formula, method, remark, Young's modulus [GPa]
amorphous Co18Te53Se29, ML-r2SCAN+rVV10, a learned potential made the glass, 23
amorphous 57Ta2O5-26Y2O3-17La2O3 (mol%), ML-r2SCAN+rVV10, a learned potential made the glass, 96
amorphous 32.6In2O3-18.9Al2O3-34.8ZnO-13.6SnO2 (mol%), ML-r2SCAN+rVV10, a learned potential made the glass, 113
amorphous 50.7HfO2-19.4La2O3-18.7Al2O3-11.2Sc2O3 (mol%), ML-r2SCAN+rVV10, a learned potential made the glass, 118
amorphous Sc54Y37Li9 oxynitride with 41% N, ML-r2SCAN+rVV10, a learned potential made the glass, 121
amorphous Si0.41Al0.37Hf0.22O1.388N0.284, ML-r2SCAN+rVV10, a learned potential made the glass, 129
amorphous Si73H27 (ρ = 2.329 g/cm³), ML-r2SCAN+rVV10, a learned potential made the glass, 103
amorphous 50SnO2-33WO3-17CaO (mol%), ML-r2SCAN+rVV10, a learned potential made the glass, 78
amorphous Ta55Al38Si7 oxide, ML-r2SCAN+rVV10, a learned potential made the glass, 98
amorphous Zn64Ti21La15 oxide, ML-r2SCAN+rVV10, a learned potential made the glass, 92
W64Fe19B17 glass, ML-r2SCAN, a learned potential made the glass; the modulus is about 15% above a fully relaxed glass's, 232
amorphous W0.62Ga0.38O1.479N0.634, ML-r2SCAN+rVV10, a learned potential made the glass, 75
amorphous Zn73W16Ga11 oxide, ML-r2SCAN+rVV10, a learned potential made the glass, 76
amorphous 91.9HfO2-8.1Ta2O5 (mol%), ML-r2SCAN+rVV10, a learned potential made the glass, 144
amorphous Si0.8B0.12La0.08O0.518N0.921, ML-r2SCAN+rVV10, a learned potential made the glass, 158
amorphous Sc14Ta55S31, ML-r2SCAN+rVV10, a learned potential made the glass, 128